Rough figures, taken from calculations and perturbed at random

approximate HSE06 gives a complex of silicon substituting for carbon and a C_i interstitial in 4H-SiC a binding energy (positive if they attract) (Si_C(0) + C_i(0) → Si_C–C_i(0)) of 1.19 eV.